Estimates for ideal, clean interfaces

Task: estimate the ML-predicted r2SCAN+rVV10 result for a film of NdSb (100) on MoC (10-10).
Answer: work of separation 2.2 J/m²

Task: estimate the ML-predicted r2SCAN+rVV10 result for a film of ZrB2 (11-20) on BaMg2As2 (10-11) (remark: this method failed a lab check: work of separation).
Answer: work of separation 1.4 J/m²

Q: What does ML-predicted r2SCAN+rVV10 give for Re(0001) on WSi-ended W5Si3(110) (W5Si3 structure) (remark: this method has passed no lab check, and failed one on pairs that react)?
A: The work of separation is 5 J/m².

Task: estimate the ML-predicted r2SCAN+rVV10 result for Imm2 Cu2SnTe3(010) on Pm-3m LaZn(110).
Answer: work of separation 1.5 J/m²

Q: What does ML-predicted r2SCAN+rVV10 give for a film of LaMg3 (100) on A15 W (111)?
A: The work of separation is 3.4 J/m².

Q: What does ML-predicted r2SCAN+rVV10 give for a film of Pd3B (010) on NiSi2 (111)?
A: The work of separation is 3.1 J/m².

Task: estimate the ML-predicted r2SCAN+rVV10 result for a film of Mo2C (010) on NbSe2 (0001).
Answer: work of separation 2.1 J/m²

Q: What does ML-predicted r2SCAN+rVV10 give for the interface between CoAl (110) and TiO2-terminated SrTiO3 (001) (cubic perovskite type) (remark: this method failed a lab check: a work of adhesion's change between two substrates)?
A: The work of separation is 1.5 J/m².

Task: estimate the ML-predicted r2SCAN+rVV10 result for the interface between Ba (110) and TiAl-terminated Ti3AlN (111) (antiperovskite type) (remark: this method has passed no lab check, and failed one on pairs that react).
Answer: work of separation 1.7 J/m²

Task: estimate the ML-predicted r2SCAN+rVV10 result for a film of Cu3Sn (100) on NbB2 (0001).
Answer: work of separation 3.7 J/m²

Q: What does ML-predicted r2SCAN+rVV10 give for a film of NbAs (103) on InF3 (10-11) (remark: this method failed a lab check: work of separation)?
A: The work of separation is 1.2 J/m².

Q: What does ML-predicted r2SCAN+rVV10 give for a film of Cu3Al (021) on Tm (0001)?
A: The work of separation is 3.2 J/m².